Estimates for ideal, clean interfaces

pyrochlore Ca2Ta2O7 (110)/tetragonal SrO2 (001) interface; ML-r²SCAN+rVV10; W_sep: 0.81 J/m^2